# A fitted model's guesses for possibly hypothetical materials (not simulated directly)

Formula; Space group; Functional; Result
FrHCl2; Immm, no. 71; ML-HSE06 hybrid DFT; electronic permittivity 2.47
ZnCa2O2Se; R3m, no. 160; ML-r2SCAN meta-GGA; electronic permittivity by r2SCAN 4.42
Y2MnSe2S2; Cm, no. 8; ML-HSE06 hybrid DFT; electronic permittivity 6.40
SrFeO2Br; C2/m; ML-r2SCAN+U and HSE06; electronic permittivity 3.60
Li4TeS; I4/mmm, no. 139; ML-r2SCAN meta-GGA; electronic permittivity by r2SCAN 4.37
Al2SiTe; I-42d, no. 122; ML-HSE06+D3; electronic permittivity 9.5
Cr2NiCsO8; R-3c, no. 167; ML-HSE06, on the structure from r2SCAN+U; electronic permittivity 4.25
MgBa2As2; Ibam, no. 72; ML-r2SCAN and r2SCAN+rVV10; electronic permittivity 8.00
MoUO6; P1, no. 1; ML-r2SCAN+U; electronic permittivity 4.38
Zr2TiGeO8; I-4; ML-r2SCAN meta-GGA; electronic permittivity 5.05
Ba5B3O9Br; P-1, no. 2; ML-r2SCAN meta-GGA; electronic permittivity 3.09
ZrPdF6; R-3, no. 148; ML-r2SCAN and HSE06; electronic permittivity 2.38